Estimated by a model fitted to DFT

According to surrogate HSE06, the Sn_Hf substitutional defect and N occupying one O site on neighbouring sites in m-HfO2 has a binding energy (positive if they attract) (N_O(+5) + Sn_Hf(0) → N_O–Sn_Hf(+5)) of 0.4 eV.

According to ML-predicted HSE06, the Ca_Zr-Cd_Zr complex in m-ZrO2 has a binding energy with the Fermi level at mid-gap of -0.59 eV.